Machine-learning estimates, not calculations

Task: estimate the surrogate r2SCAN+rVV10 result for Co2AlSi2(11-20) (P-3m1) grown on Pt(111) (Fm-3m).
Answer: W_sep 4.25 J/m²

Q: What does surrogate r2SCAN+rVV10 give for RuAl(100) (Pm-3m) grown on TiSi2(111) (Fddd)?
A: The W_sep is 5.59 J/m².

Task: estimate the surrogate r2SCAN+rVV10 result for CoSn2(101) (I4/mcm) grown on Cu2ZnGeSe4(101) (I-42m) (remark: this method failed a lab check: work of separation).
Answer: W_sep 0.95 J/m²

Task: estimate the surrogate r2SCAN+rVV10 result for Pm-3m SrTiO3(110) on Pm-3m Rb3AuO(110).
Answer: W_sep 0.57 J/m²

Q: What does surrogate r2SCAN+rVV10 give for R-3 MgPdF6(01-12) on Pm-3m K3AuO(110)?
A: The W_sep is 1.2 J/m².

Q: What does surrogate r2SCAN+rVV10 give for Zn(0001) on NiGe(111) (MnP structure) (remark: this method has passed no lab check, and failed one on pairs that react)?
A: The W_sep is 1.38 J/m².

Q: What does surrogate r2SCAN+rVV10 give for TiAlN2(001) (P4/mmm) [rock salt (100)] grown on ScPdSb(100) (F-43m) (remark: this method failed a lab check: work of separation)?
A: The W_sep is 1.76 J/m².

Task: estimate the surrogate r2SCAN+rVV10 result for TmIn3(110) (Pm-3m) grown on Ni3C(01-12) (R-3c).
Answer: W_sep 3.49 J/m²

Q: What does surrogate r2SCAN+rVV10 give for I4/mmm Ba2PbO4(001) on F-43m NbRuSb(110)?
A: The W_sep is 2.47 J/m².

Task: estimate the surrogate r2SCAN+rVV10 result for P63/mmc ZrNi3(0001) on Pnma Ni3B(010).
Answer: W_sep 4.72 J/m²

Q: What does surrogate r2SCAN+rVV10 give for LaRu2(100) (Fd-3m) grown on PtIn2(111) (Fm-3m)?
A: The W_sep is 2.41 J/m².

Task: estimate the surrogate r2SCAN+rVV10 result for MgPd(110) (Pm-3m) grown on Pd3Te2(010) (Cmcm).
Answer: W_sep 1.96 J/m²

Q: What does surrogate r2SCAN+rVV10 give for Nb3Au(100) (Pm-3n) grown on Tc(0001) (P6_3/mmc)?
A: The W_sep is 4.78 J/m².

Task: estimate the surrogate r2SCAN+rVV10 result for P-3m1 NiTe2(0001) on P63mc MoN(10-11).
Answer: W_sep 1.6 J/m²

Q: What does surrogate r2SCAN+rVV10 give for Pnma Ru4Si3(010) on I4/mcm CoSn2(110)?
A: The W_sep is 2.55 J/m².

Task: estimate the surrogate r2SCAN+rVV10 result for Tm2O2S(0001) (P-3m1) grown on PbTi3O7(001) (P2_1/m).
Answer: W_sep 1.81 J/m²